Surrogate-model predictions

film of SrSn(010) on PtCoO$_{2}$(01$\bar{1}$2); surrogate r2SCAN+rVV10; work of separation: 1.49 J/m²
film of body-centered cubic W(110) on BaO(100); surrogate r2SCAN+rVV10 (remark: this method failed a lab check: work of separation); work of separation: 1.19 J/m²